Estimates, from a fitted model

For each compound: ML-estimated band gap E_g [eV]; ML-estimated high-frequency relative permittivity
LaCaPO: 1.7 6.6
Ba3GeSb2Se8: 1.1 8.0
Se0.02Te0.98: 0.35 25.3
Ce4BiSbS9: 1.5 7.8
YIn2P3O12: 4.9 2.92
LiHgBiO3: 2.4 5.2
Sc0.0012Ta0.9934Cr0.0188Ga0.9866O4: 4.5 4.49
BaFe4CoO8: 1.7 4.80